# Neural-network predictions

compound	symmetry	case	functional	remark	result
Cs2Ca2Mg2HgF12	Cmmm	at 300 K	ML-r2SCAN	-	κ_L (isotopically pure) 1.5 W m⁻¹ K⁻¹
CoP2O6	C2/c, #15	B atom occupying a P lattice site	ML-r2SCAN	further charges may be stable	ε(0/-1) − E_v 1.6 eV